Properties predicted by machine learning for possibly hypothetical materials

ML-r²SCAN run on stack with a mixed oxide of antimony (75%) and tungsten (25%) between amorphous SiO2 and amorphous HfO2 (remark: a learned potential made the glass; this method failed a lab check; the HfO2 is largely crystalline) finished: shift in threshold voltage = -0.399 V
ML-r²SCAN run on stack with a mixed oxide of magnesium (50%) and tungsten (50%) between amorphous SiO2 and amorphous HfO2 (remark: a learned potential made the glass; this method failed a lab check; the HfO2 is largely crystalline) finished: shift in threshold voltage = -0.200 V